Note: every value here is a machine-learned estimate of the named method's result; none was calculated or measured. Some random noise has been added.

With the estimated DFT-r2SCAN functional, the segregation energy (energy change on moving the dopant from inside the semiconductor to its most stable interface site) for a single Be atom replacing Si at the interface of Er3Si5 on Si(110) (remark: an idealized interface) works out to -1.7 eV.
With exchange and correlation described by estimated DFT-HSE06, the E$_b$ for neutral pair from neutral constituents (> 0 is attractive) for the Co-Li pair (Co$_{\mathrm{Ge}}$–Li$_{\mathrm{Ge}}$) in Ge is 0.71 eV.
For the relaxed work of separation (impurity left on the energetically preferred surface) of the Ta(110)/anti-rutile-type Ti2N(111) interface with a sheet density of 8.6e14 N atoms per cm² (remark: this method has passed no lab check, and failed one on pairs that react), estimated r²SCAN+rVV10 yields 3.2 J/m².
Next is O incorporated on the P sublattice next to an Au interstitial defect (O_P–Au_i) in zinc blende GaP, where estimated DFT-HSE06 puts the binding energy (positive if they attract) (between neutral defects) at 1.9 eV.
Note that the estimated DFT-r2SCAN minimum segregation energy (interface minus semiconductor interior, at the most favourable site) for Pd at an interstitial site placed at the LaIr2 (relaxed from COD 2310884)-on-Si(110) interface (remark: an idealized interface) is about -2.7 eV.
The short answer is that the estimated DFT-HSE06 binding energy of the complex (energy released on pairing) for neutral defects for P on Si's site next to interstitial Mn in diamond cubic Si (Fd-3m) is 0.81 eV.
The table lists the estimated DFT-r2SCAN interfacial segregation energy for the V4As3/Si(111) heterointerface hosting the Ag interstitial (remark: an idealized interface) as about -1.17 eV.
This section concerns F on Ge's site next to O on Si's site in zinc-blende SiGe (F-43m, an ordered alloy), whose pair binding energy for neutral defects (positive means attraction) in estimated DFT-HSE06 is 2.03 eV.
Here the binding energy (positive if they attract) (between neutral defects) for the Al(Si)-Re(Si) associate in alpha-quartz SiO2 is given by estimated DFT-HSE06 as about 2.8 eV.
Estimated work of separation (relaxed, with the impurity staying on whichever surface gives the lower energy) for an overlayer of Mo(110) on TaN(001) (rock salt type) with O at 3/4 monolayer coverage at the buried interface (remark: this method has passed no lab check, and failed one on pairs that react) (estimated r²SCAN+rVV10): 2.0 J/m².
Within the estimated DFT-HSE06 approximation, the interstitial trapping energy for a complex of one vacancy and one Si on adjoining lattice sites in diamond-cubic germanium (Fd-3m, No. 227) after capturing one S atom in an interstitial position (remark: all defects neutral) takes the value 3.5 eV.
If you need the sequential binding energy (energy with which the preformed neutral cluster holds one further neutral interstitial) for the defect in diamond cubic Si made by adding the C_i defect to a single SnV defect, estimated DFT-HSE06 gives 5.2 eV.
Within estimated DFT-HSE06, the binding energy (positive if they attract) (between neutral defects) for the (Ba_Ge + Ta_i) complex in α-Ge comes to about 2.3 eV.
For a layer of Na(110) on a substrate of N-terminated TaN(11-21) (ε-TaN type) with S at an areal density of 12.4 nm^-2 sandwiched between them (remark: this method has passed no lab check, and failed one on pairs that react), the estimated r²SCAN+rVV10 relaxed separation work is 1.0 J/m².
In the estimated DFT-r2SCAN description of the Lu5Si3/Si(100) interface with the H_i defect (remark: an idealized interface), the minimum segregation energy (interface minus semiconductor interior, at the most favourable site) is -0.9 eV.
Property: segregation energy per atom (most stable interface position minus a position inside the semiconductor); system: the Ti interstitial at the Si(111) face beneath a layer of TiAl3 (remark: an idealized interface); estimated DFT-r2SCAN value: -1.66 eV.
In the estimated r²SCAN+rVV10 description of Fe2P-type Pd2Si(11-21) covered first with 4.7 atoms/nm² of H and then with Cr(110) (remark: this method has passed no lab check, and failed one on pairs that react), the relaxed work of separation is 2.95 J/m².
